Estimates, from a fitted model

# ML-estimated volume per atom V₀ [Å³ per atom]; ML-estimated thermal conductivity [W/mK]; ML-estimated Debye temperature θ_D [kelvins]; ML-estimated thermal expansion coefficient [ppm/°C]
Ca₀.₁₈₆Yb₁.₆₇₄B₆Ir₂₁ 13.5 12.8 292 6.6
P-421c S4Cl3 27 1.32 151 36.8
F₅KPd 15.1 1.52 240 27.5
GaH₃O₃ 8.0 3.95 524 17.3
Cl₂O₃RuZn₂ 16.6 3.26 267 12.5
Zn₃Co 13.3 31.7 377 16.7
W₂₁Re₂₅ 15.2 32.3 371 6.0
InPd₂V₂Sb 17.5 3.12 248 12.1